ML-r²SCAN gives the (130) surface plane of tetragonal C4Ga4Th (I4/m) an ionization potential (IP) of 4.0 eV. ML-r2SCAN+rVV10 predicts that the (001) surface plane of tetragonal ordered CdSe0.5S0.5 (I41/amd) has an ionization potential (IP) of 5.4 eV. ML-r2SCAN+rVV10 predicts that the (210) surface of NiAl2S4 (P4122) has an ionization potential (IP) of 6.0 eV. ML-r2SCAN+rVV10 predicts that the (001) surface plane of monoclinic GeN2O9Si4 (C2/c) has an ionization potential (IP) of 6.8 eV. ML-r²SCAN predicts that the (101) surface of K2Na4Be2O5 (P42/mnm) has an ionization potential (IP) of 3.0 eV. ML-r²SCAN predicts that the (22-1) surface of ZnFeCuTeSe2 (Cc) has an ionization potential (IP) of 5.3 eV. ML-r2SCAN+rVV10 gives the (100) surface plane of orthorhombic ordered Al0.5Ga1.5Po3 (Imm2) an ionization potential (IP) of 4.9 eV. ML-r²SCAN gives the (13-1) surface plane of monoclinic AlCs3Ge2O7 (C2/c) an ionization potential (IP) of 4.5 eV. ML-r²SCAN predicts that the (210) surface plane of cubic AuBr6Ge2Na (Pa-3) has an ionization potential (IP) of 6.7 eV. ML-r2SCAN+rVV10 gives the (0001) surface plane of rhombohedral Ag3K2P2Rb (R-3m) an ionization potential (IP) of 2.3 eV. ML-r2SCAN+rVV10 predicts that the (111) surface plane of cubic ordered Mg3Sb1.5As0.5 (Ia-3) has an ionization potential (IP) of 4.5 eV. ML-r²SCAN predicts that the (201) surface plane of cubic Mo2O7Sr (Pa-3) has an ionization potential (IP) of 8.1 eV. ML-r2SCAN+rVV10 gives the (110) surface plane of tetragonal Ba2BrGdO3 (P4/nmm) an ionization potential (IP) of 4.6 eV. ML-r²SCAN predicts that the (001) surface plane of monoclinic AsCsCuO4 (P21/m) has an ionization potential (IP) of 4.3 eV. ML-r²SCAN predicts that the (11-1) surface of YWO4 (P2/c) has an ionization potential (IP) of 4.3 eV. ML-r²SCAN gives the (211) surface plane of monoclinic O4SnZr (P21/c) an ionization potential (IP) of 7.4 eV.